Output of a DFT surrogate for known or invented materials (not first-principles results):

Hf₁₀Ta₉Nb₃S₂ (No. 8); ML-r2SCAN+rVV10; permittivity at 633 nm (ε1) -2.8
Al₄HgAs₈Se₆S (No. 160); ML-r²SCAN; elastic constant (C33) 36 GPa